| Compound | Symmetry | Functional | Result |
|---|---|---|---|
| Pd2FeAl | P4/mmm | ML-r2SCAN | shear modulus 58 GPa |
| KNaMnH9 | Pnma | ML-HSE06 | estimated band gap 5.50 eV |